Estimates, from a fitted model

For each compound: ML-estimated melting point [kelvin]; ML-estimated formation enthalpy per atom [eV/atom]; ML-estimated total thermal conductivity [W/m·K]; ML-estimated mean atomic volume [Å³]
Y₂CaO₄: 2431 -3.74 2.91 13.82
NiSbAu: 1154 -0.17 30.4 17.08
Y2Al: 1398 -0.39 6.1 26.6
Li2MgGe5O12: 1393 -2.19 3.58 11.09
ZrC₀.₅₆₄N₀.₃₇₆: 3329 -1.49 43.0 12.70
CuFe₂Br₈: 504 -0.62 1.42 28.9
EuB₄S₇: 1200 -0.92 2.99 16.44
Cu₂Te₃Br₁₀: 506 -0.43 0.71 30.5